Neural-network predictions for real and hypothetical materials (not calculations):

Calculations on tetragonal Ag9CuGa2Zn2Lu (P-4m2, no. 115) with ML-r2SCAN yield a reflectivity at 550 nm of 71.1 %.

Calculations on rhombohedral Rh6Al3Sc4La2 (R3m, no. 160) with ML-r2SCAN yield a reflectivity at 550 nm of 51.0 %.

With ML-r2SCAN, we obtain for Pd8AgBi2 (Immm) a reflectivity at 550 nm of 60.8 %.

With ML-r2SCAN, we obtain for orthorhombic CoZrSc2 (Pnma, no. 62) a reflectivity at 550 nm of 54.2 %.

Calculations on orthorhombic In4GeB2 (Ima2, no. 46) with ML-r2SCAN yield a reflectivity at 550 nm of 71.1 %.

With ML-r2SCAN, we obtain for tetragonal Ir3NbCa2Ge4 (P-4m2, no. 115) a reflectivity at 550 nm of 54.6 %.

Calculations on orthorhombic Pt7Ag5Al7Mg6Pr7 (Pmn21, no. 31) with ML-r2SCAN yield a reflectivity at 550 nm of 56.6 %.

Calculations on PdIr2B2 (Fddd) with ML-r2SCAN yield a reflectivity at 550 nm of 48.9 %.

Calculations on orthorhombic IrZr3N (Pnma, no. 62) with ML-r2SCAN yield a reflectivity at 550 nm of 46.7 %.

With ML-r2SCAN, we obtain for tetragonal InBi9Zr2 (I4mm, no. 107) a reflectivity at 550 nm of 67.5 %.

With ML-r2SCAN, we obtain for tetragonal IrRhCo2Zr2Si2 (P-4m2, no. 115) a reflectivity at 550 nm of 47.3 %.

With ML-r2SCAN, we obtain for ScRhZnIn (F-43m) a reflectivity at 550 nm of 42.6 %.